A fitted model's guesses (not calculations)

ML-r²SCAN predicts that Y2Sc3Rh2 (space group C2/m) has a shear modulus G of 27 GPa. ML-r²SCAN gives SPt3Mg2 (space group No. 194) a bulk modulus B0 of 145 GPa. ML-r²SCAN gives Sn4Tl2NpGe2Cl4F18(001) surface (space group No. 12) a specific surface energy of 0.1 J/m². ML-r²SCAN gives GaIrMo (space group No. 189) a bulk modulus B0 of 247 GPa. an ML model of a dielectric-dependent hybrid with spin–orbit coupling predicts that SrTiO3/SrSnO3, (001) orientation, at the in-plane lattice constant of KNb0.75Sb0.25O3 (remark: this method failed a lab check) has a valence band offset ΔEv (positive if lower in the second layer) of 1.0 eV. ML-r2SCAN+rVV10 gives C20H14ZnN16S2 (space group P-1) an electron band mass of 9 mₑ. ML-HSE06 with spin–orbit coupling gives AlSb0.625As0.375/Al0.3125In0.6875P, (001) orientation, at the in-plane lattice constant of ZnSe (remark: this method failed a lab check) a conduction band offset ΔEc (positive if lower in the first layer) of 0.2 eV. ML-HSE predicts that Zn on S's site in CdZn2S3 (space group Fdd2) (remark: further charges may be stable) has an acceptor level (-1/0) above Ev of 2.7 eV. ML-r²SCAN predicts that the O-terminated diamond(110)–NbIr interface has a specific interface energy γi of -1.7 J/m². ML-r2SCAN+rVV10 predicts that ZnLaTiOx glass (Zn:La:Ti = 50:29:21) (remark: a learned potential made the glass) has a ΔE_form of -2.7 eV per atom. ML-r²SCAN gives amorphous Y34La30Si19Hf17 oxide (remark: a learned potential made the glass) a static dielectric constant ε0 of 18. ML-r2SCAN+rVV10 gives BiWTeOx glass (Bi:W:Te = 46:37:17) (remark: a learned potential made the glass) a ΔE_form of -1.8 eV per atom. ML-r²SCAN predicts that Pt8IrMn2 (space group No. 12) has a formation energy from the elements of -0.3 eV per atom. ML-r²SCAN predicts that AuZr6Se2S3 (space group No. 8) has a Drude plasma energy ħΩ_p of 2.6 eV. ML-r²SCAN gives FeHgSn2 (space group P-3m1) a predicted Eg of 0.0 eV. ML-r2SCAN with HSE06 band edges predicts that interstitial Sc in Sc2O2Se (space group Fddd) (remark: further charges may be stable) has an acceptor level (-1/0) above Ev of 2.6 eV.